Estimates, from a fitted model

# ML-estimated elastic constant C11 [GPa]; ML-estimated Debye temperature [K]; ML-estimated formation enthalpy [eV atom⁻¹]; ML-estimated coefficient of thermal expansion [10⁻⁶/K]; ML-estimated bulk modulus [GPa]
Cu2C: 240, 396, 0.46, 13.3, 145
MoC (molybdenum monocarbide): 618, 756, -0.19, 4.9, 351
La4Ta3Rh3: 110, 174, -0.43, 9.4, 89
SnGeO3 (R-3c): 196, 323, -1.73, 13.1, 29.0
FeTi4Ho4SiO17: 272, 490, -3.40, 6.8, 177
Nb0.9V0.1N1.06: 559, 583, -1.18, 6.8, 296
Fe0.28Ni0.72: 245, 462, -0.10, 11.5, 182
BTi3: 241, 527, -0.41, 8.3, 135
ZnGe: 108, 308, 0.01, 16.9, 66
Gd0.97Eu0.03H3O3: 112, 389, -2.09, 15.1, 71
In4Ir: 134, 211, -0.23, 14.1, 79
LuIr0.06Ni1.94B2C: 293, 383, -0.50, 8.6, 198
Er(BiRu)2: 168, 186, -0.28, 11.9, 100
Nb2Sm: 124, 172, 0.02, 8.1, 96
BaTi0.78Sb0.22O3: 250, 446, -3.21, 10.3, 138
AlAs3In2: 99, 277, -0.39, 5.4, 65
NbLiN2: 329, 543, -1.08, 12.8, 145
Sn2Fe5: 159, 306, 0.00, 15.0, 105
Mo3Mg2.33Se4.67: 100, 261, -0.87, 11.6, 61
ordered Al0.2In0.8As: 89, 261, -0.36, 5.3, 62
TaCMn (Im-3m): 435, 468, -0.42, 7.6, 250
Al0.99Mg0.01CO3: 340, 773, -2.40, 10.3, 130
Nb0.9725W0.0275: 250, 270, -0.03, 7.3, 176
PbMg0.17Nb0.83O3: 153, 320, -2.29, 7.4, 96